Estimates for ideal, clean interfaces

tetragonal iridium oxide (100)/cubic yttrium nitride (100) interface by estimated r²SCAN+rVV10 (remark: this method failed a lab check: work of separation) => separation work 1.67 J/m^2
cubic AuZn(100)/rhombohedral Ba3Nb2O8(0001) interface by estimated r²SCAN+rVV10 (remark: this method failed a lab check: work of separation) => separation work 0.49 J/m^2
trigonal zirconium ditelluride (0001)/hexagonal SrPd5(10-10) interface by estimated r²SCAN+rVV10 => separation work 1.42 J/m^2
cubic cesium hexachloroplatinate (100)/tetragonal calcium tungstate (001) interface by estimated r²SCAN+rVV10 => separation work 0.22 J/m^2
C2/m Ta2Te3(20-1) on Pnma Cs2S(100) by estimated r²SCAN+rVV10 (remark: this method failed a lab check: work of separation) => separation work 0.38 J/m^2
orthorhombic platinum digermanide (110)/tetragonal copper indium telluride (001) interface by estimated r²SCAN+rVV10 (remark: this method failed a lab check: work of separation) => separation work 1.1 J/m^2
orthorhombic BiTi8O7(010)/cubic rubidium iodide (100) interface by estimated r²SCAN+rVV10 (remark: this method failed a lab check: work of separation) => separation work 0.42 J/m^2
hexagonal PtSn(10-10)/cubic niobium(110) interface by estimated r²SCAN+rVV10 => separation work 2.89 J/m^2